| compound | symmetry | method | remark | result |
|---|---|---|---|---|
| tetragonal PbSr3Se4 | P4/mmm, #123 | ML-r2SCAN+rVV10 | - | shear modulus μ 29.5 GPa |
| LiTa3O8(110) (C2/c)/HfSe2(0001) (P-3m1) | - | ML-r2SCAN+rVV10 | this method failed a lab check | work of separation 0.19 J/m² |
| IrGe(001) (Pnma)/Gd3BiO3(001) (C2/m) stack | - | ML-r2SCAN+rVV10 with HSE06 band edges | this method failed a lab check; 4f levels left out | n-type Schottky barrier height 1.03 eV |
| orthorhombic MgLaON | I222, #23 | ML-r²SCAN | - | effective mass of a hole (m*_h) 1.21 m₀ |
| trigonal W2NiAl2Ta9N9 | P312, #149 | ML-r²SCAN | - | ħω_p 2.63 eV |
| orthorhombic GaNi4Fe | Pmm2, #25 | ML-r2SCAN, quasi-harmonic to first order | - | r2SCAN-calculated average linear thermal expansivity at room temperature 12.2 ppm/K |
| TiCr2 on a GaN(10-10) substrate | - | ML-r2SCAN with HSE06 band edges | this method failed a lab check | n-type Schottky barrier height 0.69 eV |
| Al12O15N2 | R32 | ML-r2SCAN, quasi-harmonic to first order | - | r2SCAN-calculated average linear thermal expansivity at room temperature 5.0 ppm/K |